A fitted model's guesses for real and hypothetical materials.

Zn3Cu5Pt10F2 [Pm] was studied in ML-DFT (r2SCAN), where its Young's modulus E equals 156 GPa.

Within ML-DFT (r2SCAN), Ca3Ag3AlP2 [P-62m] is found to have a Young's modulus E of 100 GPa.

AlHgSbSe [No. 24] was studied in ML-DFT (r2SCAN), where its Young's modulus E equals 54 GPa.

La3YZr4O14 [P213] was studied in ML-DFT (r2SCAN), where its Young's modulus E equals 197 GPa.

Within ML-r2SCAN+U, Zr3Ni2Li4O10 [No. 15] is found to have a Young's modulus E of 177 GPa.

Within ML-DFT (r2SCAN), GaCo4Ge3 [No. 146] is found to have a Young's modulus E of 217 GPa.

In3Pt4Mg [No. 139] was studied in ML-DFT (r2SCAN), where its Young's modulus E equals 143 GPa.

Within ML-DFT (r2SCAN), FeTm4S2 [No. 63] is found to have a Young's modulus E of 115 GPa.